These calculated values have been blurred a little, so none is exact.

System: As in place of N at the interface of Al0.25Ga0.75N on GaN(0001) (2.85×10¹⁴ per cm²); functional: approximate HSE; segregation energy E_seg from the Al0.25Ga0.75N interior: -0.35 eV.
The predicted segregation energy E_seg from the Si0.5Ge0.5 interior for H as an interstitial at the interface of Si0.5Ge0.5 on Ge(001) (1.55×10¹⁴ per cm²) (remark: the alloy is an ordered stand-in), using approximate HSE, is about 0.0 eV.
What does approximate r²SCAN give for the E(d = 4.43 Å) − E(nearest pair) for q = -1 (lowest found) of C on O's site next to Ta on Hf's site in HfZrO4 (Pc, an ordered alloy)? about 1.0 eV.
For chlorine diffusing interstitially in monoclinic ZrO2 (P2_1/c, monoclinic, singly positive) (remark: The r2SCAN search in 96 sites also met a path whose top is at only about 1.2 eV), the approximate r²SCAN upper-bound estimate of the three-dimensional migration energy barrier is 2.65 eV.
The approximate dielectric-dependent hybrid+SOC result for the conduction band discontinuity ΔEc (positive if higher in KTa0.5Nb0.5O3) of the La0.5Y0.5Ga0.25Sc0.75O3/KTa0.5Nb0.5O3 heterojunction grown on YScO3(001) (remark: this method failed a lab check: barrier for electrons) is about -3.14 eV.
Using approximate r²SCAN, we find that the unrelaxed work of separation for crystalline WAlC2 in contact with amorphous ZrO2 (remark: a learned potential made the glass) is 2.31 J/m2.
Note that the approximate r²SCAN 3D migration energy barrier Em for N migration by the interstitial mechanism in SrTiO3 (I4/mcm, tetragonal, charge -1) is about 1.15 eV.
The approximate HSE06+SOC prediction for the electron SBH shift of Ga_Si at the a-Ti0.50Si0.50/Si contact (sample 6, plane 1, site 1, neighbours: 2 Ti, 4 Si) is 0.3 eV.
Entry for AlOCl on YOBr: approximate r2SCAN+rVV10 with HSE06 band edges conduction band discontinuity ΔEc (positive if higher in AlOCl) = about 0.8 eV.
For the conduction band discontinuity ΔEc (positive if higher in Cd0.25Mg0.75Se) for the InAs/Cd0.25Mg0.75Se heterojunction grown on GaSb(110) (remark: this method failed a lab check: barrier for electrons), the approximate HSE06+SOC value is 1.0 eV.
Turning to the complex formed by chlorine replacing selenium and a vacant selenium site (ClSe–VSe) in zinc-blende ZnSe (F-43m, cubic), the approximate r²SCAN metastable transition level ε(3+/2+) measured from the VBM amounts to 1.0 eV.
With approximate r²SCAN, the upper-bound estimate of the three-dimensional migration energy barrier for chlorine diffusing interstitially in rutile TiO2 (P4_2/mnm, tetragonal, singly positive) is 0.83 eV.
In this work, the binding energy of the complex for neutral defects (energy cost of separating the pair) for C on As's site next to a vacancy of As in zinc-blende GaAs (F-43m) (remark: v_As can rearrange into a lower defect) at the approximate HSE level is about 1.39 eV.
